Crystal, Functional, Remark, Rigid work of separation [J/m2]
largely disordered Mo3Ca on amorphous Al2O3, ML-r2SCAN meta-GGA, a learned potential made the glass, 3.52
"crystalline Ta3NbC4 gate electrode on a-HfO2, with 2 interfacial O atoms per nm²", ML-r2SCAN meta-GGA, a learned potential made the glass, 3.71
"crystalline Rh3W gate electrode on a-ZrO2, with 2 interfacial O atoms per nm²", ML-r2SCAN meta-GGA, a learned potential made the glass, 2.60
"Hf3Lu gate electrode on a-HfSiO4, with 2 interfacial O atoms per nm²", ML-r2SCAN meta-GGA, a learned potential made the glass, 2.90
ScPd gate electrode on a-ZrO2, ML-r2SCAN meta-GGA, a learned potential made the glass, 3.47
largely disordered Mg3Pd on amorphous ZrO2 with 4.5 O/nm² between them, ML-r2SCAN meta-GGA, a learned potential made the glass, 3.73
"Al3Zr gate electrode on a-HfO2, with 7 interfacial O atoms per nm²", ML-r2SCAN meta-GGA, a learned potential made the glass, 3.06
Sn3Ti gate electrode on a-ZrO2, ML-r2SCAN meta-GGA, a learned potential made the glass, 1.13
CaPd gate electrode on a-ZrO2, ML-r2SCAN meta-GGA, a learned potential made the glass, 2.53
CdTa gate electrode on a-Al2O3, ML-r2SCAN meta-GGA, a learned potential made the glass, 0.74
Pd3Al gate electrode on a-ZrO2, ML-r2SCAN meta-GGA, a learned potential made the glass, 1.27
GaTa gate electrode on a-HfO2, ML-r2SCAN meta-GGA, a learned potential made the glass, 1.21
largely disordered La3Mo gate electrode on a-HfO2, ML-r2SCAN meta-GGA, a learned potential made the glass, 3.48
Nb3La gate electrode on a-ZrO2, ML-r2SCAN meta-GGA, a learned potential made the glass, 3.05
crystalline Bi3WN4 gate electrode on a-ZrO2, ML-r2SCAN meta-GGA, a learned potential made the glass, 1.07
TaRe on amorphous Al2O3, ML-r2SCAN meta-GGA, a learned potential made the glass, 2.92
Ir3Be on amorphous ZrO2 with 7 O/nm² between them, ML-r2SCAN meta-GGA, a learned potential made the glass, 3.17
SbSr gate electrode on a-HfO2, ML-r2SCAN meta-GGA, a learned potential made the glass, 1.89
"Ru3La gate electrode on a-HfO2, with 4.5 interfacial O atoms per nm²", ML-r2SCAN meta-GGA, a learned potential made the glass, 3.02
"crystalline Pt3Ru gate electrode on a-Al2O3, with 4.5 interfacial O atoms per nm²", ML-r2SCAN meta-GGA, a learned potential made the glass, 1.56
"NbSi gate electrode on a-Al2O3, with 4.5 interfacial O atoms per nm²", ML-r2SCAN meta-GGA, a learned potential made the glass, 2.32
"PbSi3 gate electrode on a-Al2O3, with 2 interfacial O atoms per nm²", ML-r2SCAN meta-GGA, a learned potential made the glass, 1.54
"La3Ti gate electrode on a-ZrO2, with 2 interfacial O atoms per nm²", ML-r2SCAN meta-GGA, a learned potential made the glass, 4.20
"Hf3Co gate electrode on a-HfO2, with 2 interfacial O atoms per nm²", ML-r2SCAN meta-GGA, a learned potential made the glass, 3.85
OsTa on amorphous ZrO2, ML-r2SCAN meta-GGA, a learned potential made the glass, 3.67
Re3Zr on amorphous SiO2, ML-r2SCAN meta-GGA, a learned potential made the glass, 2.23
crystalline RuTa gate electrode on a-Al2O3, ML-r2SCAN meta-GGA, a learned potential made the glass, 3.14
NiOs on amorphous HfO2 with 4.5 O/nm² between them, ML-r2SCAN meta-GGA, a learned potential made the glass, 2.49
largely disordered BeTi on amorphous HfO2 with 7 O/nm² between them, ML-r2SCAN meta-GGA, a learned potential made the glass, 3.49
YSb gate electrode on a-SiO2, ML-r2SCAN meta-GGA, a learned potential made the glass, 0.99
V3Al gate electrode on a-SiO2, ML-r2SCAN meta-GGA, a learned potential made the glass, 1.35
FeW gate electrode on a-SiO2, ML-r2SCAN meta-GGA, a learned potential made the glass, 1.81